Estimates, from a fitted model

# ML-estimated shear modulus [GPa]; ML-estimated bulk modulus [gigapascals]
Hf2GaB: 90 146
YC0.47N0.47: 90 138
Ca0.081Mg0.069Al1.52Ga0.38Fe2.925Si3O12: 90 179
SnBMo: 100 167
Cmmm Mg(CoB)2: 100 157
Mn1.7952Fe1.1968O4: 53 154
Yb3Si2: 34 62
Rb3Dy2Fe2P5O20: 38 71
Zn2Si: 51 77
ScVAgF9: 12 24.8
AlV: 73 134
Ni4C: 73 211
Ca0.2Er0.8Si1.67: 56 87
Nb0.8Hf0.2: 32 153
LaCu13: 45 121
Mg2Si0.44Sn0.55Bi0.007Sb0.003: 39 47.3